ML estimates for real and hypothetical materials.

With ML-HSE06, we obtain for Zn4Ga3Gd5O16 in P2 an estimated band gap of 4.19 eV.
With ML-r2SCAN, we obtain for a neutral Ba-site vacancy in BaSiP2 in I-42d (Ba-rich conditions) a defect formation energy of 4.81 eV.
Calculations on K2NaTiOF5 in I4 with ML-r2SCAN (remark: without LO-TO splitting) yield a highest Γ-point phonon frequency of 823 cm-1.
With ML-r2SCAN+rVV10, we obtain for the (0001) surface of K4HgN2 in R-3m a valence band maximum below the vacuum level of 1.81 eV.
With ML-r2SCAN, we obtain for amorphous As29Al27Ta27Y17 oxide (remark: a learned potential made the glass) a ΔE_form of -2.85 eV/atom.
With ML-r2SCAN+rVV10 with HSE06 band edges, we obtain for I-42m Cu2CdSnS4(001) on Cmc21 HfGeTe4(010) a valence band step from the substrate to the film of -0.50 eV.
With ML-r2SCAN+rVV10, we obtain for AgAuO2H2 in P1 a G of 12.5 GPa.
Calculations on BaPrBi2 in R-3m with ML-r2SCAN+rVV10 yield a G of 14.3 GPa.
With ML-r2SCAN, we obtain for ordered Sc1.125Al0.375In0.5N in Amm2 a bulk modulus B of 114 GPa.
Calculations on GaN(000-1) with a VNi3 overlayer with ML-r2SCAN yield an interfacial energy σ of 1.99 J/m².
With ML-r2SCAN, we obtain for the (100) surface of Ti3TaSb2 in Cmcm a γ_surf of 1.32 J/m².
Calculations on P4mm BaTiO3(100) on F-43m GaP(110) with ML-r2SCAN+rVV10 (remark: this method failed a lab check) yield a work of separation W_sep of 0.74 J/m².
Calculations on Ta2V4O9 in P321 with ML-r2SCAN+U yield an estimated band gap of 1.48 eV.
Calculations on Mg6PdO8 in Fm-3m with ML-r2SCAN yield a static dielectric constant κ of 8.6.
With ML-r2SCANh, we obtain for In2Sn4Pt2O13 in P1 an E_f of -1.53 eV/atom.
Calculations on Ca4Rh7Sb6 in Im-3m with ML-r2SCAN yield a bulk modulus B of 111 GPa.